Machine-learned estimates follow: all values approximate what the named method would give, and none is a calculation or measurement. Some random noise has been added.

Surrogate DFT-HSE06 puts the binding energy of the complex (neutral defects, positive if bound) for the Be–vacancy complex (Be_Ga–Va_Ga) in CuAu-type In0.5Ga0.5As (an ordered alloy) at 0.2 eV.
With surrogate DFT-HSE06, the Eb (energy released on pairing) for neutral defects for a vacancy of P next to interstitial Ru in zinc-blende InP (F-43m) is 2.34 eV.
Checked the surrogate DFT-HSE06 binding energy of the complex for neutral pair from neutral constituents (positive if bound) for the silver-cobalt pair (Agᵢ–Coᵢ) in c-BN and got 2.5 eV.
Surrogate DFT-HSE06 puts the binding energy (positive if they attract) (between neutral defects) for the complex formed by C in an interstitial position and Si replacing Ca in cubic CaF₂ at about 4.82 eV.
Density functional theory with surrogate DFT-HSE06 puts the association energy (energy cost of separating the pair) for neutral pair from neutral constituents for the Zn_i–V_As center in zinc-blende boron arsenide at 4.72 eV.
For N on O's site next to N on O's site in HfO2 (Pca21), the pairing energy (energy released on pairing) for neutral defects expected from surrogate DFT-HSE06 is about 0.27 eV.
Method: surrogate DFT-HSE06; property: association energy (isolated defects minus complex) for neutral pair from neutral constituents; structure: the Pd–Ge complex (Pdᵢ–Ge_Cu) in cuprite (Cu₂O); value: 1.79 eV.
For a defect pair of Au at an interstitial site and vanadium at an interstitial site in zincblende ZnS, surrogate DFT-HSE06 gives the E_b for neutral defects (positive means attraction) as about 2.0 eV.
